Within ML-r²SCAN, the (11-20) surface of CsTa3S6 (space group P63/mcm) is found to have a surface energy γ of 0.5 J/m².
Within ML-r²SCAN, Sr₂Ag₅Al₃(001) (space group #115) is found to have a surface energy γ of 0.9 J/m².
Within ML-r²SCAN+rVV10, GeF₄(010) (space group #43) is found to have a surface energy γ of 0.1 J/m².
Tl₂ThS₃(001) (space group #12) was studied in ML-r²SCAN, where its surface energy γ equals 0.2 J/m².
Within ML-r²SCAN, AuAl₈(112) (space group #139) is found to have a surface energy γ of 0.9 J/m².
La₂Pt₃Si(0001) (space group #166) was studied in ML-r²SCAN, where its surface energy γ equals 1.0 J/m².
Rh₆GaZn₅(010) (space group #65) was studied in ML-r²SCAN, where its surface energy γ equals 1.9 J/m².
Within ML-r²SCAN+rVV10, SbSeN(132) (space group #36) is found to have a surface energy γ of 0.2 J/m².
Within ML-r²SCAN+rVV10, Ag₂InAsTe₄(101) (space group #82) is found to have a surface energy γ of 0.3 J/m².
Within ML-r²SCAN, AcMg₂H₇(103) (space group #92) is found to have a surface energy γ of 0.7 J/m².
Within ML-r²SCAN, CsSc₄SnO₂Te₂(011̄1) (space group #164) is found to have a surface energy γ of 0.3 J/m².
Within ML-GGA-PBEsol, LaAt₃(621) (space group #12) is found to have a surface energy γ of 0.1 J/m².
Ti₂NiPtGa₂(112̄0) (space group #187) was studied in ML-r²SCAN, where its surface energy γ equals 1.9 J/m².
The (211) surface of HfNbMnCo (space group F-43m) was studied in ML-r²SCAN, where its surface energy γ equals 2.6 J/m².
Within ML-r²SCAN+rVV10, Ca₅GeP₂(011) (space group #11) is found to have a surface energy γ of 0.8 J/m².
Mg₂Ni₂In(001) (space group #71) was studied in ML-r²SCAN, where its surface energy γ equals 1.1 J/m².